According to an ML model of a dielectric-dependent hybrid with spin–orbit coupling, β-Al1.25In0.25Ga0.5O3/β-Ga1.75Al0.25O3 on a (010) β-AlGaO3 substrate (remark: this method failed a lab check) has a hole barrier from the first layer into the second of -0.16 eV.
At the ML-r²SCAN+rVV10 level, monoclinic Sr3RhBi3 (C2/m) shows a plasma frequency of 2.25 eV.
At the ML-r2SCAN meta-GGA level, tetragonal Sc2MgZrC (P4/mmm) shows a formation energy of -0.37 eV/atom.
According to ML-r²SCAN+rVV10, Re(0001) in contact with spinel-type ZnGa2O4(001) (remark: this method failed a lab check) has a work of separation of 1.42 J/m².
According to ML-r2SCAN meta-GGA, orthorhombic Ca2TiO4(201) surface (Pbam) (from the bulk band edges) has an ionization potential of 4.89 eV.
According to ML-r2SCAN meta-GGA, orthorhombic AgAs (P212121) has a shear modulus of 18.9 GPa.
At the ML-r²SCANh level, triclinic Li2Zn4W4SiO16F6 (P-1) shows an electronic permittivity of 3.46.
According to ML-r²SCAN with HSE06 band edges, a TiPt8 contact to BAs(001) (remark: this method failed a lab check) has an electron barrier of 1.32 eV.
At the ML-r²SCAN+rVV10 level, SbH16BrN5O13 (P2/m) shows an electron effective mass of 6.4 m_e.
At the ML-r²SCAN+rVV10 and HSE06 level, rhombohedral KCeAl3Se5 (R3) shows a static dielectric constant of 9.7.
At the ML-DD-RSH-CAM level, interstitial H in ScVO4 (I41/amd) (remark: further charges may be stable) shows a transition level above valence band (+1/0) of 3.08 eV.
At the ML-r2SCAN meta-GGA level, tetragonal Cu2ZnGaS4 (I-42m) shows a predicted band gap of 0.00 eV.
At the ML-r2SCAN meta-GGA level, tetragonal UNi2Ge2 (I4/mmm) (remark: without LO-TO splitting) shows a highest zone-center phonon of 253 cm-1.
At the ML-r2SCAN meta-GGA level, amorphous Si21.4B8.8W8O24.7N37 (remark: a learned potential made the glass) shows a static dielectric constant of 8.3.
According to ML-HSE06 hybrid DFT, tin at the arsenic position in tetragonal ordered BeGe0.5Si0.5As2 (I-4) (remark: further charges may be stable) has a transition level above valence band (0/-1) of 0.52 eV.
According to ML-r2SCAN meta-GGA, cubic LaScF6 (Fm-3m) has a static dielectric constant of 6.7.
According to ML-r²SCAN+rVV10, C3H3NOS2 (P21/c) has a bulk modulus of 13.9 GPa.
According to ML-r2SCAN meta-GGA, a Zr2Pd contact to ZnSe(110) has an interface energy of -0.11 J/m².
At the ML model of a dielectric-dependent hybrid with spin–orbit coupling level, β-In0.5Al0.5GaO3/β-Ga0.5Al1.5O3 on a (−201) β-Al0.75In0.25GaO3 substrate (remark: this method failed a lab check) shows a hole barrier from the first layer into the second of 0.79 eV.
At the ML-r²SCAN+rVV10 level, amorphous Hf19.4Nb8.8P3.1O68.7 (remark: a learned potential made the glass) shows a Young's modulus of 108 GPa.
According to ML-r2SCAN meta-GGA, Cu alloyed with Ca (T = 450 K) has a free energy of segregation to grain boundaries of -1.41 eV.
At the ML-r²SCAN with HSE06 band edges level, Ni on Zn's site in Mg2ZnSeS2 (Cmc21) (remark: further charges may be stable) shows a transition level above valence band (+1/0) of 0.56 eV.
At the ML-r2SCAN meta-GGA level, a neutral oxygen vacancy in tetragonal BiNiTaO6 (P42nm) (O-rich) shows a formation energy of 1.78 eV.
At the ML-r²SCAN+rVV10 level, tetragonal LaAu2(112) surface (I4/mmm) shows a work function of 3.09 eV.
At the ML-HSE06 hybrid DFT level, the (011) surface of CuNi2(PO4)2 (P21/c) (from the bulk band edges) shows an ionization potential of 7.70 eV.
According to ML-r2SCAN meta-GGA, cubic La5Pd4Al (Pm-3m) has a plasma frequency of 4.04 eV.
At the ML-r²SCAN+rVV10 with HSE06 band edges level, the In(101)/ML GaTe contact (remark: this method failed a lab check) shows an electron barrier of 0.41 eV.
At the ML-r²SCAN+rVV10 level, amorphous Si33H26N23C18 at 2.171 g/cm³ (remark: a learned potential made the glass) shows a formation energy of -0.39 eV/atom.
At the ML model of the study of a defect (r²SCAN+rVV10, against HSE06's band edges, with one trapped carrier's self-interaction removed) level, nickel at the zinc position in rhombohedral ordered Cd0.8Zn0.2Te (R3m) (remark: further charges may be stable) shows a defect's formation energy in mid-gap, under the growth that favours it of 0.65 eV.
At the ML-r²SCAN+rVV10 level, monoclinic Ba2Mg2P3(111) surface (C2/m) shows a surface energy of 0.71 J/m2.
At the ML-HSE06 hybrid DFT level, orthorhombic Cs2SnBi2 (Ibam) shows an electronic permittivity of 7.64.
According to ML-r2SCAN meta-GGA, crystalline IrW/HfO2 (remark: a learned potential made the glass) has a unrelaxed work of separation of 2.91 J/m².